Estimated by a model fitted to DFT

monoclinic Ba2Bi2O5(10-1) covered by rhombohedral RbNdSe2(0001)
functional: ML-predicted r²SCAN+rVV10
work of separation per unit area: 0.7 J m-2

P63/mmc Ti3Al(20-21) on Pnma PtSi(011)
functional: ML-predicted r²SCAN+rVV10
work of separation per unit area: 3.5 J m-2

cubic NdPt2(110) covered by cubic YZn(100)
functional: ML-predicted r²SCAN+rVV10
work of separation per unit area: 3.5 J m-2

rhombohedral MgTiO3(10-14) covered by rhombohedral InBO3(10-14)
functional: ML-predicted r²SCAN+rVV10
work of separation per unit area: 1.8 J m-2

hexagonal ZrTe(10-10) covered by tetragonal MoSi2(110)
functional: ML-predicted r²SCAN+rVV10
work of separation per unit area: 1.1 J m-2

orthorhombic Mo2C(010) covered by tetragonal ZrH2(101)
functional: ML-predicted r²SCAN+rVV10
work of separation per unit area: 3.1 J m-2

cubic Ag(110) covered by tetragonal Mo2N(101)
functional: ML-predicted r²SCAN+rVV10
work of separation per unit area: 2.8 J m-2

hexagonal Ru(10-11) covered by rhombohedral Ni3C(01-12)
functional: ML-predicted r²SCAN+rVV10
work of separation per unit area: 4.5 J m-2